Machine-learning estimates, not calculations

## alpha-Al2O3 in R-3c, Sn on Al's site next to Y on Al's site
ML-predicted HSE06 results
binding energy of the complex (EF at the VBM, > 0 is attractive): -0.29 eV

## zinc-blende indium(III) phosphide, substitutional S impurity at the P site paired with a substitutional La impurity at the In site (S_P–La_In)
ML-HSE06 results
binding energy of the complex (EF at midgap, > 0 is attractive): 0.15 eV

## baddeleyite (zirconium oxide), substitutional Si impurity at the Zr site paired with a substitutional K impurity at the Zr site (Si_Zr–K_Zr)
ML-HSE06 results
binding energy of the complex (neutral defects, > 0 is attractive): 1.81 eV

## zinc-blende GaAs in F-43m, S on As's site next to Zr on Ga's site
surrogate HSE06 results
binding energy of the complex (EF at midgap, > 0 is attractive): -0.3 eV